| Formula | Space group | System | Functional | Surface energy γ [J/m2] |
|---|---|---|---|---|
| Pd2(SeO3)(WO3) | Pm | (010) surface | ML-r2SCAN+rVV10 | 0.88 |
| Mg$_{17}$Ac$_{6}$MoO$_{36}$ (001) surface | No. 1 | - | ML-r²SCAN | 0.93 |
| Ba$_{2}$PdZn (001) surface | No. 38 | - | ML-r2SCAN+rVV10 | 0.34 |
| Si$_{4}$NiP$_{6}$Pd (21$\bar{3}$1) surface | No. 160 | - | ML-r²SCAN | 0.92 |
| Sc2Fe3Cu3 | Pmmn | (110) surface | ML-r²SCAN | 1.70 |
| Ag$_{2}$HgGeTeS$_{3}$ (021) surface | No. 8 | - | ML-r²SCAN | 0.29 |
| LaPt4In4 | P63/mmc | (10-10) surface | ML-r²SCAN | 1.04 |
| RbMnSe$_{2}$ (021) surface | No. 47 | - | ML-r2SCAN+rVV10 | 0.35 |
| HgAgSeI (012) surface | No. 51 | - | ML-r2SCAN+rVV10 | 0.28 |
| Ra3Cr2Se6 | R-3c | (10-10) surface | ML-r²SCAN | 0.48 |
| Mn$_{3}$Tc (112) surface | No. 123 | - | ML-r²SCAN | 2.18 |
| Ca15MnPb3S19 | C2/m | (112) surface | ML-r2SCAN+rVV10 | 0.63 |